- Cu3Fe6Cd2MgBa6F42 [P-4, tetragonal]: ML-r2SCAN+U shifted to the HSE06 gap birefringence at 589 nm 0.014
- Al2B5 [Cmmm, orthorhombic]: ML-r2SCAN interband ε2 (1 eV) 12
- CoAl(110) on Si-ended Ti3SiC2(0001) (312 MAX structure): ML-r2SCAN+rVV10 (remark: this method failed a lab check) work of adhesion (at most twice the metal's surface energy) 3.7 J/m²
- Hf5ScN4 [C2/m, monoclinic]: ML-r2SCAN cohesive energy 7.1 eV/atom
- InSnSe2 [C2/m, monoclinic]: ML-r2SCAN+rVV10 Young's modulus 42 GPa
- Ca10La2Pt2O17 [Pm]: ML-r2SCAN hydrostatic bulk modulus 115 GPa
- KMgF3(110) (cubic perovskite structure) with a CoAl(110) overlayer: ML-r2SCAN+rVV10 spacing 2.0 Å
- Sc3SBr7 [P3m1, trigonal]: ML-r2SCAN+rVV10 volume 28 Å³ per atom
- Sc5Cu2SiAu4 [R-3m, rhombohedral]: ML-r2SCAN absorption of a small sphere in water (400 to 700 nm) 20 μm²/μm³
- RbHgF3(110) [Pm-3m] on Al2O3(01-12) [R-3c], fit 2: ML-r2SCAN+rVV10 with HSE06 band edges conduction offset (film less substrate) -5.5 eV
- Ni3Pt4Rh8 [R-3m]: ML-r2SCAN mean sound speed 3.2 km/s
- Mn3Se13P3 [P4/mbm, tetragonal]: ML-r2SCAN+U spin polarisation of current 72 %
- CuZn3Si2 [C2/m]: ML-r2SCAN net magnetic moment 0.00 μB per atom
- ordered Ba2Ge0.5Si0.5S4 [Pmc2_1, orthorhombic], neutral vacancy on the germanium sublattice, Ge-rich: ML-r2SCAN+rVV10 change of net moment 0.0 μB
- IrSn2/β-Ga2O3(100) stack: ML-r2SCAN with HSE06 band edges (remark: this method failed a lab check) hole barrier 3.6 eV
- ZrMg2Ba12Sb8Se4 [P2_1, monoclinic]: ML-r2SCAN+rVV10 volume 38 Å³ per atom